{"formula": "Y6FeGa2", "sg": "#189", "xc": "ML-r²SCAN", "interband part of Im ε(ω) at a photon energy of 5 eV": 6.22}
{"formula": "Na4CdHg3As4O16", "sg": "#4", "xc": "ML-r²SCAN", "c-axis electron effective mass [mₑ]": 0.47}
{"formula": "BaSrZrTaO6", "sg": "F-43m", "xc": "ML-r²SCAN", "R_min at the reflectivity dip [%]": 1.3}
{"formula": "Sr3Cu4Ag2", "sg": "#12", "xc": "ML-r²SCAN", "unscreened Drude plasma energy [eV]": 4.80}
{"formula": "InAlSi2S6", "sg": "#15", "xc": "ML-r2SCAN+rVV10", "predicted fundamental gap including spin–orbit effects [eV]": 2.40}
{"formula": "Tl(ClO3)(CrO4)", "sg": "#2", "xc": "ML-r2SCAN+rVV10", "ρ_calc [g/cm³]": 4.56}
{"formula": "TiGe3Se6", "sg": "#146", "xc": "ML-r2SCAN+rVV10", "vibrational free energy at 50 K [meV atom⁻¹]": 26.5}
{"formula": "Zn2Al2O5", "sg": "R3m", "case": "N on O's site", "xc": "ML-r2SCAN with HSE06 band edges", "remark": "further charges may be stable", "(+1/0) defect level below the bottom of the conduction band [eV]": 3.92}
{"formula": "Sr2ScGa2Ge2", "sg": "#71", "xc": "ML-r²SCAN", "interband part of Im ε(ω) at a photon energy of 1 eV": 13.4}
{"formula": "Ca5CuAu2", "sg": "#55", "xc": "ML-r²SCAN", "Young's modulus (Y) [GPa]": 40.4}
{"formula": "Zn7Fe2O10", "sg": "#160", "xc": "ML-r2SCAN shifted to the HSE06 gap", "ideal solar cell efficiency for a 0.5 μm thick absorber with direct absorption only [%]": 6.2}
{"formula": "SrIr2B2", "sg": "Fddd", "xc": "ML-r²SCAN", "vibrational free energy at 100 K [meV atom⁻¹]": 52.6}
{"formula": "Ba2Br2BiSbO", "sg": "I4mm", "xc": "ML-r2SCAN+rVV10 and r2SCAN", "largest longitudinal component of the piezoelectric stress tensor in any direction [C/m2]": 0.41}
{"formula": "Cd4Te3Se", "sg": "#160", "xc": "ML-HSE", "predicted fundamental gap including spin–orbit effects [eV]": 0.92}
{"formula": "orthorhombic thulium cobaltite(100) surface", "case": "from the bulk band edges", "xc": "ML-r2SCAN+U", "remark": "4f levels left out", "EA [eV]": 4.54}
{"formula": "SrCaY2Ge6", "sg": "#194", "xc": "ML-r²SCAN", "small-sphere absorption in water over the 700–1350 nm range [μm²/μm³]": 5.58}
{"formula": "Se24H26N4Ni2In16", "sg": "#2", "xc": "ML-r2SCAN+rVV10", "predicted band gap volume deformation potential [eV]": 0.22}
{"formula": "K2FeCl5", "sg": "#12", "xc": "ML-r2SCAN+U", "elastic tensor component C33 [GPa]": 31}
{"formula": "Y2MgZn3Bi4", "sg": "#115", "xc": "ML-r²SCAN", "maximum plasma energy ħω_p [eV]": 4.58}
{"formula": "scheelite CaWO4 (001) deposited on trigonal CaMg2Sb2 (10-11)", "xc": "ML-r2SCAN+rVV10 with HSE06 band edges", "electron barrier from CaMg2Sb2 into CaWO4 [eV]": -0.54}
{"formula": "La3Ge6N11", "sg": "#100", "xc": "ML-r²SCAN", "hydrostatic piezoelectric strain coefficient (magnitude) [pC/N]": 6.77}
{"formula": "Ba6PtS5", "sg": "#12", "case": "for T = 300 K", "xc": "ML-r2SCAN+rVV10", "50% quantile of the κL-weighted phonon frequency distribution [cm^-1]": 33.3}
{"formula": "SrCrAs2O7", "sg": "P21/c", "case": "at 300 K", "xc": "ML-r2SCAN+U", "wave-like tunneling share of κL in percent": 15.0}
{"formula": "Hf2Sn", "sg": "#139", "xc": "ML-r²SCAN", "lightness (L*)": 76.6}
{"formula": "MnRuSn", "sg": "#11", "xc": "ML-r²SCAN", "reflectivity at 550 nm [%]": 51.6}
{"formula": "K4Y3Tl2P3F24", "sg": "#166", "xc": "ML-r2SCAN + SOC", "VB spin-splitting coefficient α [eV Å]": 0.0000}
{"formula": "rhombohedral Ca2PI (10-14) deposited on cubic ZrO2 (110)", "xc": "ML-r2SCAN+rVV10 with HSE06 band edges", "electron barrier from ZrO2 into Ca2PI [eV]": 0.15}
{"formula": "SrIr4Pd6", "sg": "#121", "xc": "ML-r²SCAN", "elastic tensor component C66 [GPa]": 61.2}
{"formula": "CdRuGa", "sg": "#12", "xc": "ML-r²SCAN", "reflectivity at 450 nm [%]": 44.2}
{"formula": "Ag2InAlTe4", "sg": "#17", "xc": "ML-r2SCAN+rVV10 and r2SCAN", "(k_t²)_max [%]": 0.14}
{"formula": "Sc2Pd5Pt", "sg": "#55", "xc": "ML-r²SCAN", "interband part of Im ε(ω) at a photon energy of 1 eV": 10.7}
{"formula": "Rb2HCl", "sg": "R-3m", "xc": "ML-r2SCAN+rVV10 shifted to the HSE06 gap", "E_onset (direct absorption, α = 1/μm) [eV]": 4.75}